* NbTa$_2$S$_6$O$_{24}$ (R3m, rhombohedral): ML-r2SCAN+rVV10 σ$_{abs}$/V for a small spherical nanoparticle in water at λ = 400–700 nm 1.79 μm²/μm³
* Zn$_4$In (Fmmm, orthorhombic): ML-r2SCAN σ$_{abs}$/V for a small spherical nanoparticle in water at λ = 400–700 nm 4.54 μm²/μm³
* Ga3Al5 (Cmmm): ML-r2SCAN σ$_{abs}$/V for a small spherical nanoparticle in water at λ = 400–700 nm 2.19 μm²/μm³
* AuPt$_2$Ir$_3$Sn$_4$Mg$_3$Ca (Amm2, orthorhombic): ML-r2SCAN σ$_{abs}$/V for a small spherical nanoparticle in water at λ = 400–700 nm 18.9 μm²/μm³
* Al$_4$AuBa (C2/m, monoclinic): ML-r2SCAN σ$_{abs}$/V for a small spherical nanoparticle in water at λ = 400–700 nm 12.3 μm²/μm³
* Pt8Al2Ga (C2/m): ML-r2SCAN σ$_{abs}$/V for a small spherical nanoparticle in water at λ = 400–700 nm 15.4 μm²/μm³
* CaAuTi (P6$_3$/mmc, hexagonal): ML-r2SCAN σ$_{abs}$/V for a small spherical nanoparticle in water at λ = 400–700 nm 22.0 μm²/μm³
* Zn$_2$PtSc (Pmmn, orthorhombic): ML-r2SCAN σ$_{abs}$/V for a small spherical nanoparticle in water at λ = 400–700 nm 15.0 μm²/μm³
* Ag$_8$HfTa$_3$ (Immm, orthorhombic): ML-r2SCAN σ$_{abs}$/V for a small spherical nanoparticle in water at λ = 400–700 nm 19.4 μm²/μm³
* Co5Ni3Pt7 (I4mm): ML-r2SCAN σ$_{abs}$/V for a small spherical nanoparticle in water at λ = 400–700 nm 12.1 μm²/μm³
* Ir$_{15}$Mo$_{10}$CoNb$_2$ (I4mm, tetragonal): ML-r2SCAN σ$_{abs}$/V for a small spherical nanoparticle in water at λ = 400–700 nm 7.74 μm²/μm³
* Rh$_2$Sn$_4$Zr$_{13}$Hf$_3$ (P$\bar{4}$2m, tetragonal): ML-r2SCAN σ$_{abs}$/V for a small spherical nanoparticle in water at λ = 400–700 nm 15.5 μm²/μm³
* AlPt$_2$ScLa (I$\bar{4}$m2, tetragonal): ML-r2SCAN σ$_{abs}$/V for a small spherical nanoparticle in water at λ = 400–700 nm 20.5 μm²/μm³
* Al$_2$Pt$_2$Ca (P4/nmm, tetragonal): ML-r2SCAN σ$_{abs}$/V for a small spherical nanoparticle in water at λ = 400–700 nm 27.7 μm²/μm³
* Pd$_2$ScP$_2$ (P4/nmm, tetragonal): ML-r2SCAN σ$_{abs}$/V for a small spherical nanoparticle in water at λ = 400–700 nm 15.0 μm²/μm³
* GaNi$_{14}$Cr (P4/mmm, tetragonal): ML-r2SCAN σ$_{abs}$/V for a small spherical nanoparticle in water at λ = 400–700 nm 13.5 μm²/μm³